Surrogate-model predictions

When P42/mnm IrO2(100) on P-6m2 WC(10-10) is calculated with estimated r²SCAN+rVV10, the work of separation is 2.73 J/m².